The (102) surface of MgCdBe2S4 (I-42m) (from the bulk band edges) was studied in ML-DFT (r2SCAN), where its E_vac − E_VBM equals 6.43 eV.
ruthenium dioxide (101) covered by copper (001) was studied in ML-r2SCAN+rVV10 (remark: this method failed a lab check), where its reversible work per unit area to separate the interface into two free surfaces equals 2.12 J/m2.
a SnHf/a-HfO2 stack was studied in ML-DFT (r2SCAN) (remark: a learned potential made the glass; this method failed a lab check), where its effective workfunction Φ_eff equals 3.64 eV.
Within ML-r2SCAN+rVV10, the (011) surface of AgInHfTe3 (Cmcm) is found to have an E_surf of 0.36 J/m2.
Within ML-hybrid DFT (HSE06), Zr2PoO6 (Pbcn, No. 60) (remark: without LO-TO splitting) is found to have an ω_max(Γ) of 762 cm^-1.
Within ML-hybrid DFT (HSE06), Cu3LaCa3O6Cl2 (I4mm, No. 107) is found to have a predicted bandgap energy of 1.39 eV.
Mo3Sb (Pm-3n) was studied in ML-r2SCAN, quasi-harmonic to first order, where its r²SCAN orientation-averaged coefficient of linear thermal expansion at 300 K equals 7.0 ppm/°C.
PaSc6Ba2O14 (Fm-3m, No. 225) was studied in ML-DFT (r2SCAN), where its bulk modulus K equals 158 GPa.